Pbam Ca2SnO4(010) on Fd-3m Ge(111); ML-r²SCAN+rVV10 with HSE06 band edges; valence offset (film less substrate) -3.2 eV
InAs(110) on cubic CuI(111)B, coincidence cell 3; ML-r²SCAN+rVV10 with HSE06 band edges; valence offset (film less substrate) 0.2 eV
rhombohedral Ga<sub>2</sub>O<sub>3</sub>(0001) on ferroelectric orthorhombic ZrO<sub>2</sub>(100); ML-r²SCAN+rVV10 with HSE06 band edges; valence offset (film less substrate) 0.5 eV
Fm-3m MgS(100) on Pm-3m CsPbCl3(110); ML-r²SCAN+rVV10 with HSE06 band edges; valence offset (film less substrate) -0.3 eV
MgCl<sub>2</sub>(0001) on BaMg<sub>2</sub>P<sub>2</sub>(10-11); ML-r²SCAN+rVV10 with HSE06 band edges; valence offset (film less substrate) -5.3 eV
CsS(011) on Si(100), coincidence cell 4; ML-r²SCAN+rVV10 with HSE06 band edges; valence offset (film less substrate) -0.6 eV
F-43m GaAs(110) on Fd-3m ZnRh2O4(100); ML-r²SCAN+rVV10 with HSE06 band edges; valence offset (film less substrate) 0.9 eV
Cu<sub>2</sub>SiSe<sub>3</sub>(010) on SnO<sub>2</sub>(100), coincidence cell 2; ML-r²SCAN+rVV10 with HSE06 band edges; valence offset (film less substrate) 3.0 eV